Provenance: each value below was estimated by a machine-learned model emulating the named method, and none was calculated or measured. Some random noise has been added.

Estimated segregation energy per atom (most stable interface position minus a position inside the semiconductor) for interstitial Mn at the boundary between Si(110) and a film of YGe (CrB type) (remark: an idealized interface) (surrogate r2SCAN): about -3.1 eV.
Property: segregation energy (best interface site versus semiconductor bulk, negative values favour pile-up); system: an extra Co atom between lattice sites at the junction of amorphous Tb2O3 and Si(001) (remark: an idealized interface; a learned potential made the glass); surrogate r2SCAN value: -1.1 eV.
If you need the interface segregation energy for an extra Sc atom between lattice sites at the interface of NiSi2 (fluorite type) on Si(110) (remark: an idealized interface), surrogate r2SCAN gives -1.5 eV.
For a system consisting of S occupying one Ge site at the interface of Mo on Ge(110) (remark: an idealized interface), the surrogate r2SCAN energy of segregation (dopant at the optimal interface site minus dopant in the semiconductor) is about -3.1 eV.
In this work, the interface segregation energy (lowest-energy interface site minus semiconductor bulk site) for As at a site normally held by Si at an interface site in the Ni4B3/Si(001) stack (remark: an idealized interface) at the surrogate r2SCAN level is -0.95 eV.
Within the surrogate r2SCAN approximation, the bulk-to-interface transfer energy (dopant energy at the best interface site minus that in the semiconductor) for Ga on a host lattice site at the interface that Si(001) forms with Pb (remark: an idealized interface) takes the value -0.8 eV.
Within the surrogate r2SCAN approximation, the interfacial segregation energy (energy at the preferred interface site, taking the semiconductor interior as zero) for S at an interstitial site at the plane of contact between YGe (CrB type) and Ge(001) (remark: an idealized interface) takes the value -2.9 eV.
Density functional theory with surrogate r2SCAN puts the solute segregation energy (energy with the dopant at its preferred interface site less that with it in the semiconductor) for the Pt interstitial at the ScB2/Si(001) interface (remark: an idealized interface) at -3.17 eV.
Estimated interface segregation energy (referenced to the dopant inside the semiconductor, negative if the best interface site attracts it) for one vanadium atom in an interstitial position at the Si(111) face beneath a layer of Mo3Ga (remark: an idealized interface) (surrogate r2SCAN): about -2.4 eV.
With surrogate r2SCAN, the segregation energy per atom (most stable interface position minus a position inside the semiconductor) for the Bi-on-Si substitution at an interface site in the Hf5Ge3/SiGe(110) stack (remark: an idealized interface) is -1.3 eV.
With surrogate r2SCAN, the dopant segregation energy (best interface site relative to the semiconductor interior, negative if the interface is preferred) for interstitial Mo at the Si(110) face beneath a layer of CuS2 (remark: an idealized interface) is about -1.5 eV.
What does surrogate r2SCAN give for the solute segregation energy (energy with the dopant at its preferred interface site less that with it in the semiconductor) of a single Fe interstitial at the interface between NbPtSi and Ge(001) (remark: an idealized interface)? about -2.3 eV.
The short answer is that the surrogate r2SCAN segregation energy (energy change on moving the dopant from inside the semiconductor to its most stable interface site) for an interface between WSi2 (MoSi2 type) and SiGe(001) containing substitutional N (remark: an idealized interface) is -1.3 eV.
Estimated segregation energy (dopant energy at the best interface site minus that inside the semiconductor) for In on the Si sublattice at the Zr2Ag/Si(001) interface (remark: an idealized interface) (surrogate r2SCAN): -1.5 eV.
Within surrogate r2SCAN, the interfacial segregation energy for the Mo2C/SiGe(001) interface with the F interstitial (remark: an idealized interface) comes to -1.1 eV.
The interface segregation energy that surrogate r2SCAN assigns to the Cl_i defect at the junction of BaSi (relaxed from COD 2311051) and Ge(111) (remark: an idealized interface) is -4.9 eV.
